Learned estimates of DFT results for materials that may not exist:

According to ML-r²SCAN, RuY on top of a-HfO$_{2}$ (remark: a learned potential made the glass; this method failed a lab check) has an effective work function of the metal on the dielectric of 3.35 eV.
According to ML-r²SCAN, crystalline W$_{3}$VN$_{4}$ on top of a-HfO$_{2}$, with 7 interfacial O atoms per nm² (remark: a learned potential made the glass; this method failed a lab check) has an effective work function of the metal on the dielectric of 5.31 eV.
At the ML-r²SCAN level, crystalline Mo3Pd on amorphous Al2O3 (remark: a learned potential made the glass; this method failed a lab check) shows an effective work function of the metal on the dielectric of 4.36 eV.
At the ML-r²SCAN level, Ir3Y on amorphous ZrO2 (remark: a learned potential made the glass; this method failed a lab check) shows an effective work function of the metal on the dielectric of 4.04 eV.
At the ML-r²SCAN level, Zr3V on amorphous SiO2 (remark: a learned potential made the glass; this method failed a lab check) shows an effective work function of the metal on the dielectric of 3.61 eV.
According to ML-r²SCAN, Lu3Y on amorphous ZrO2 (remark: a learned potential made the glass; this method failed a lab check) has an effective work function of the metal on the dielectric of 3.59 eV.
According to ML-r²SCAN, CaLa on amorphous Al2O3 with 7 O/nm² between them (remark: a learned potential made the glass; this method failed a lab check) has an effective work function of the metal on the dielectric of 3.15 eV.
According to ML-r²SCAN, Bi on top of a-ZrO$_{2}$ (remark: a learned potential made the glass; this method failed a lab check) has an effective work function of the metal on the dielectric of 4.38 eV.
According to ML-r²SCAN, Y$_{3}$Ba on top of a-HfO$_{2}$ (remark: a learned potential made the glass; this method failed a lab check) has an effective work function of the metal on the dielectric of 3.23 eV.
According to ML-r²SCAN, Nb$_{3}$Ir on top of a-Al$_{2}$O$_{3}$ (remark: a learned potential made the glass; this method failed a lab check) has an effective work function of the metal on the dielectric of 3.94 eV.
According to ML-r²SCAN, Bi3Ir on amorphous ZrO2 (remark: a learned potential made the glass; this method failed a lab check) has an effective work function of the metal on the dielectric of 4.30 eV.
According to ML-r²SCAN, crystalline Zr3WN4 on amorphous ZrO2 with 7 O/nm² between them (remark: a learned potential made the glass; this method failed a lab check) has an effective work function of the metal on the dielectric of 4.28 eV.
According to ML-r²SCAN, Sb$_{3}$Al on top of a-SiO$_{2}$ (remark: a learned potential made the glass; this method failed a lab check) has an effective work function of the metal on the dielectric of 4.11 eV.
According to ML-r²SCAN, crystalline TcW on top of a-Al$_{2}$O$_{3}$ (remark: a learned potential made the glass; this method failed a lab check) has an effective work function of the metal on the dielectric of 4.43 eV.
According to ML-r²SCAN, Lu$_{3}$Si on top of a-SiO$_{2}$ (remark: a learned potential made the glass; this method failed a lab check) has an effective work function of the metal on the dielectric of 3.34 eV.
According to ML-r²SCAN, crystalline Ti$_{3}$AlN$_{4}$ on top of a-Al$_{2}$O$_{3}$ (remark: a learned potential made the glass; this method failed a lab check) has an effective work function of the metal on the dielectric of 3.26 eV.
According to ML-r²SCAN, Co on amorphous HfSiO4 with 7 O/nm² between them (remark: a learned potential made the glass; this method failed a lab check) has an effective work function of the metal on the dielectric of 5.59 eV.
At the ML-r²SCAN level, Os on top of a-HfSiO$_{4}$ (remark: a learned potential made the glass; this method failed a lab check) shows an effective work function of the metal on the dielectric of 4.71 eV.
At the ML-r²SCAN level, Os$_{3}$Lu on top of a-ZrO$_{2}$, with 7 interfacial O atoms per nm² (remark: a learned potential made the glass; this method failed a lab check) shows an effective work function of the metal on the dielectric of 4.15 eV.
According to ML-r²SCAN, W$_{3}$Pd on top of a-ZrO$_{2}$ (remark: a learned potential made the glass; this method failed a lab check) has an effective work function of the metal on the dielectric of 4.16 eV.
At the ML-r²SCAN level, SrMo on amorphous HfO2 with 4.5 O/nm² between them (remark: a learned potential made the glass; this method failed a lab check) shows an effective work function of the metal on the dielectric of 3.30 eV.
At the ML-r²SCAN level, Ba3Zn on amorphous HfO2 (remark: a learned potential made the glass; this method failed a lab check) shows an effective work function of the metal on the dielectric of 3.24 eV.
According to ML-r²SCAN, crystalline Pd3Zr on amorphous HfSiO4 with 7 O/nm² between them (remark: a learned potential made the glass; this method failed a lab check) has an effective work function of the metal on the dielectric of 5.19 eV.
According to ML-r²SCAN, CoW on top of a-HfO$_{2}$, with 7 interfacial O atoms per nm² (remark: a learned potential made the glass; this method failed a lab check) has an effective work function of the metal on the dielectric of 4.81 eV.